About these data: all values are estimated by a machine-learned model of the named method and are neither calculated nor measured. Some random noise has been added.

In the ML-predicted r2SCAN+rVV10 description of Sn(100) deposited over 1.2e15 atoms/cm² of S on KCl(001) (rock salt structure) (remark: this method failed a lab check: a work of adhesion's change between two substrates), the interfacial work of separation (both surfaces relaxed, impurity retained by the one that binds it more strongly) is about 0.4 J/m2.
The ML-predicted r2SCAN+rVV10 number for the work of separation of an overlayer of CuZn(110) on TaN(001) (rock salt structure) with 0.60 ML of Al at the buried interface (remark: this method has passed no lab check, and failed one on pairs that react) is 2.50 J/m².
Checked the ML-predicted r2SCAN work of separation (relaxed, with the impurity staying on whichever surface gives the lower energy) for a layer of Ru(0001) on a substrate of rutile-type SnO2(110) with an amount of S equivalent to 0.40 ML sandwiched between them (remark: not checked against measurements) and got 0.1 J/m².
The table lists the ML-predicted r2SCAN separation energy per unit area (after relaxation, impurity kept on the side that minimizes the energy) for the CuAu(101)/Ru-ended RuSi(111) (caesium chloride structure) interface after the addition of F at an areal density of 11.7 nm^-2 (remark: not checked against measurements) as 0.4 J/m2.
The short answer is that the ML-predicted r2SCAN+rVV10 interfacial work of separation for Ir(001) on TiN(001) (rock salt structure) with H at 3.7 atoms per nm² between them (remark: this method has passed no lab check, and failed one on pairs that react) is about 2.76 J/m2.
